Values estimated by a neural network for known or invented materials (not calculations):

Calculations on InAl₇As₈ (indium aluminum arsenide) [F4̄3m, no. 216] with ML-r2SCAN+rVV10 yield an electron band mass of 0.34 mₑ. With ML-r²SCAN, we obtain for NaAgO (sodium silver oxide) [P4/nmm, no. 129] an electron band mass of 0.60 mₑ. With ML-r2SCAN+U, we obtain for Sr₂Ti₃FeO₉ (strontium titanium iron oxide) [P222₁, no. 17] an electron band mass of 1.12 mₑ. With ML-r2SCAN+rVV10, we obtain for Si12H14Cl2 [P21/c] an electron band mass of 1.10 mₑ. With ML-r²SCAN, we obtain for YZr₃F₁₅ (yttrium zirconium fluoride) [P1̄, no. 2] an electron band mass of 8.0 mₑ. Calculations on K₆CaBr₈ (potassium calcium bromide) [Fm3̄m, no. 225] with ML-r2SCAN+rVV10 yield an electron band mass of 0.41 mₑ. Calculations on PbSi₉O₂₀ [P3̄m1, no. 164] with ML-r²SCAN yield an electron band mass of 0.94 mₑ. With ML-r²SCAN, we obtain for NaSb₃Te₂ [P3̄m1, no. 164] an electron band mass of 0.149 mₑ. Calculations on In₇Se₁₀ (indium selenide) [R32, no. 155] with ML-r2SCAN+rVV10, without spin-orbit coupling, over all directions yield an electron band mass of 0.253 mₑ. Calculations on WCuLiC₂O₆ [P2, no. 3] with ML-r²SCAN yield an electron band mass of 4.4 mₑ. With ML-r2SCAN+rVV10, we obtain for EuCsSiS₄ [P2₁2₁2₁, no. 19] an electron band mass of 11.2 mₑ. Calculations on Sc₇Cl₁₀ (scandium chloride) [C2/m, no. 12] with ML-r²SCAN yield an electron band mass of 5.5 mₑ. With ML-r²SCAN, we obtain for PtAl₂O₄F₂ [I4₁/amd, no. 141] an electron band mass of 1.27 mₑ. With ML-r²SCAN, we obtain for Ca2Ac2Ag2PN3 [P3m1] an electron band mass of 0.42 mₑ. Calculations on CoGaLa₂BO₇ [P2, no. 3] with ML-r²SCAN yield an electron band mass of 5.1 mₑ. With ML-r²SCAN, we obtain for GaAlCl4 [Pnna] an electron band mass of 1.31 mₑ.